crystal, symmetry, method, remark, ionization potential [eV]
InNaO2(110) surface, Pna21, ML-r²SCAN+rVV10, -, 4.8
PbNb2Li2Rb2O8(100) surface, P-1, ML-LDA, -, 4.7
PbLi2GeSe4(101) surface, I-42m, ML-r²SCAN+rVV10, -, 5.2
ZnMgS2(112) surface, P-4m2, ML-r2SCAN, -, 6.5
Mg3K4F10(010) surface, P2221, ML-r2SCAN, -, 7.1
Nb6CaO16(010) surface, Amm2, ML-r2SCAN, -, 6.6
NiSi2B29As31(100) surface, Cm, ML-r²SCAN+rVV10, -, 5.1
ScTbNa2S4(001) surface, P1, ML-r2SCAN, 4f levels left out, 4.1
Zn2CaSn2As2F4(001) surface, I4/mmm, ML-r2SCAN, -, 4.3
SmCsTe2(10-14) surface, R-3m, ML-r²SCAN+rVV10, 4f levels left out, 4.5
Ga2GeSe4(130) surface, Pmc21, ML-r²SCAN+rVV10, -, 5.7
WU2Y3Sr6O18(110) surface, C2/c, ML-r²SCAN+U+rVV10, -, 2.8